ZrNi/Si(110) contact, with Al segregation; ML-DFT-r2SCAN; interface energy -0.16 J/m^2
crystalline Mo3Ni on amorphous ZrO2; ML-DFT-r2SCAN (remark: a learned potential made the glass); work of separation with slabs frozen at the interface geometry 2.77 J/m^2
tetragonal Zr₃Co₂ intermetallic (space group P4/mbm); ML-DFT-r2SCAN; α_V/3 at 300 K 9.0 ppm/°C
β-Ga2O3/β-Al1.5Ga0.5O3 on β-Al0.5Ga1.5O3(010); an ML model of a dielectric-dependent hybrid + spin-orbit coupling (remark: this method failed a lab check); valence band step from the second layer to the first layer 0.13 eV
CeCoB4 (space group Cmmm); ML-DFT-r2SCAN; modulus of rigidity 174 GPa
RbK6Mo3O13 (space group P-1); ML-r²SCAN+U (remark: without LO-TO splitting); top zone-centre optical mode 915 cm^-1
P63mc AlN(0001)B on Fd-3m Si(111), fit 2; ML-r²SCAN+rVV10 with HSE06 band edges; valence band step from the substrate to the film -3.16 eV
trigonal Mg₃Zr₂NbO₉ (magnesium zirconium niobium oxide) (space group P3̄), migration of the magnesium interstitial, ion charge: 2, path: the easiest; ML-HSE06 on a learned potential's paths; E_mig 1.23 eV
Ta₃Sb/AlGaN₂(0001) contact; ML-r²SCAN with HSE06 band edges (remark: this method failed a lab check); n-type Schottky barrier 1.23 eV
amorphous Fe57B36W7; ML-DFT-r2SCAN (remark: a learned potential made the glass; the modulus is about 15% above a fully relaxed glass's); Young's modulus of elasticity 222 GPa
Ti3NbGa2 (space group C2/c); ML-DFT-r2SCAN; estimated energy gap 0.00 eV
tetragonal ordered Ga₀.₅In₀.₅P (space group I4̄2d), indium vacancy diffusion, ion charge: 3, path: the easiest; ML-HSE06 on a learned potential's paths; E_mig 1.68 eV
TiAl(101) on LiTaO3(10−10) (lithium niobate structure); ML-r²SCAN+rVV10 (remark: this method failed a lab check); ideal work of separation (W_sep) 1.76 J/m^2
Al₀.₈₇₅Ga₀.₁₂₅As₀.₈₁₂₅Sb₀.₁₈₇₅/AlAsSb (Sb content 37.5%) heterostructure on a (110) AlAs₀.₃₇₅P₀.₆₂₅ substrate; ML-HSE06 + spin-orbit coupling (remark: this method failed a lab check); conduction band step from the first layer to the second layer -0.11 eV
orthorhombic magnesium orthosilicate (space group Pnma), Si_Mg + Mg_Si antisite pair, charge: 0; ML-DFT-r2SCAN; energy cost of swapping two nearby atoms 4.45 eV
triclinic Ga₅Rh₃O₁₂ (gallium rhodium oxide) (space group P1), temperature: 300; ML-DFT-r2SCAN; Tr(κ_L)/3 of the isotopically pure material at 300 K (BTE, r2SCAN functional) 15.8 W/m·K
Sc(101̄0)/single-layer phosphorene; ML-r²SCAN+rVV10; unrelaxed interfacial cleavage energy 5.65 J/m^2
triclinic Cl1 Hg2 O1 (space group P1̄); ML-r²SCAN+rVV10; estimated energy gap 1.63 eV
monoclinic calcium orthotellurate (space group P2₁/c), N(O) center; ML-DFT-HSE06 (remark: further charges may be stable); ε(-1/0) − E_v 2.55 eV
LiAgTiF6 (space group P-31c); ML-DFT-r2SCAN; effective mass (holes) 6.8 m_0
rhombohedral Cr3 Fe6 Ge1 Re1 Rh2 (space group R3̄m); ML-DFT-r2SCAN; bulk elastic modulus 166 GPa
tetragonal CaTe₃ (calcium telluride) (space group P4̄2₁m), As(Te) center, in the growth that favours it most; ML-r²SCAN with HSE06 band edges (remark: further charges may be stable); ΔH_f (E_F = E_VBM + E_g/2) 0.57 eV
tetragonal Bi2 I1 O4 Y1 (space group P4/mmm), (102) facet; ML-DFT-r2SCAN; surface energy σ 0.55 J/m^2
rhombohedral Li₅MgAlSi (lithium magnesium aluminum silicide) (space group R3m); ML-DFT-r2SCAN; heat of formation -0.18 eV per atom
trigonal PuV₅Co₂Ge₅ (plutonium vanadium cobalt germanide) (space group P3̄1m), vanadium vacancy diffusion, path: the easiest; ML-r²SCAN on a learned potential's paths; E_mig 1.97 eV
Li2Ni5MnO8 (space group Immm); ML-r²SCAN+U; heat of formation -1.56 eV per atom
CdZn2Se3 (space group Imm2); ML-r²SCAN+rVV10; estimated energy gap 1.48 eV
Sn(100) on HfGeO4(112) (scheelite structure); ML-r²SCAN+rVV10 with HSE06 band edges; n-type Schottky barrier 2.85 eV
Ti5IrPt4 (space group P4/mmm); ML-DFT-r2SCAN; modulus of rigidity 96 GPa
RbCa2ReN4 (space group Pmn21), neutral Re vacancy, Re-rich; ML-DFT-r2SCAN; formation enthalpy 6.94 eV
In₀.₁₂₅Al₀.₃₁₂₅Ga₀.₅₆₂₅N/GaN heterostructure on a (101̄0) ZnO substrate; ML-HSE06 + spin-orbit coupling (remark: this method failed a lab check); valence band step from the second layer to the first layer -0.15 eV
amorphous Te58Ta36Si6 oxide; ML-r²SCAN with HSE06's shift (remark: a learned potential made the glass; this method failed a lab check); estimated Tauc-plot optical bandgap 3.85 eV